Surrogate-model predictions

estimated r²SCAN+rVV10 run on film of Rh(110) on RbF(100) (remark: this method failed a lab check: work of separation) finished: work of separation W_sep = 0.78 J/m^2
estimated r²SCAN+rVV10 run on Cmcm LaRh(001) on Fd-3m MgAl2O4(100) (remark: this method failed a lab check: work of separation) finished: work of separation W_sep = 2.47 J/m^2
estimated r²SCAN+rVV10 run on film of NiSb(101̄1) on CoB(210) finished: work of separation W_sep = 2.89 J/m^2
estimated r²SCAN+rVV10 run on film of Na₃Sb(0001) on CdAs₂(100) finished: work of separation W_sep = 1.04 J/m^2
estimated r²SCAN+rVV10 run on film of AuI(001) on BaZnO₂(011̄2) finished: work of separation W_sep = 0.35 J/m^2
estimated r²SCAN+rVV10 run on film of TiAl₃(101) on CoGe(110) finished: work of separation W_sep = 3.75 J/m^2
estimated r²SCAN+rVV10 run on film of LaNi₂(110) on ZnP₂(001) (remark: this method failed a lab check: work of separation) finished: work of separation W_sep = 1.85 J/m^2
estimated r²SCAN+rVV10 run on RhSi(110)/Ni(001) interface (remark: this method has passed no lab check, and failed one on pairs that react) finished: work of separation W_sep = 3.97 J/m^2